Machine-learning estimates, not calculations

ZrB2(0001) on LaRh2(110) by ML-predicted r2SCAN+rVV10 -> ideal work of separation (W_sep) 5 J/m^2